I4/mmm Gd2BiO2(001) on I41md TaAs(001) by ML-r2SCAN+rVV10 (remark: this method failed a lab check) => ideal work of separation 3.4 J/m²
Al3Ru2Co (#123) by ML-r²SCAN => bulk elastic modulus 202 GPa
amorphous AlCaSiOx (Al:Ca:Si = 43:32:25) by ML-r2SCAN with HSE06's shift (remark: a learned potential made the glass; this method failed a lab check) => estimated optical band gap Eg from the Tauc plot 6.0 eV
Pd4NiO5 (#40) by ML-r2SCAN+U (remark: without LO-TO splitting) => highest Γ-point phonon frequency 626 cm-1
Ga3Co4La2 (#64), (150) facet by ML-PBEsol => work function 3.3 eV
Hf2Sc2O5Se2 (#139) by ML-r²SCAN => effective mass of a hole (m*h) 0.7 m₀
I4/m Ba2CaWO6(101) covered by Pm-3m VRh3(100) by ML-r2SCAN+rVV10 (remark: this method failed a lab check) => ideal work of separation 1.5 J/m²
ZnMg2As2 (#156), (10-12) facet by ML-r2SCAN+rVV10 => surface energy γ 0.8 J/m²
K0.5Na0.5TaO3/YScO3 on SrTiO3(001) by an ML model of a dielectric-dependent hybrid + SOC (remark: this method failed a lab check) => barrier height for electrons going from the first layer to the second layer 3.0 eV
amorphous HfBLaSiOx (Hf:B:La:Si = 57:29:8:6) by ML-r2SCAN with HSE06's shift (remark: a learned potential made the glass; this method failed a lab check) => estimated optical band gap Eg from the Tauc plot 5.8 eV
amorphous SiO2/HfO2 gate stack with 50% Tb–50% Ti oxide dipole layer by ML-r²SCAN (remark: a learned potential made the glass; this method failed a lab check; the HfO2 is largely crystalline) => shift in threshold voltage -0.21 V
Sc2CaSe2S2 (#62), temperature: 300 by ML-r2SCAN+rVV10 => isotropic average of the lattice thermal conductivity tensor at room temperature without isotopic disorder (phonon Boltzmann equation, r2SCAN meta-GGA) 3.1 W m-1 K-1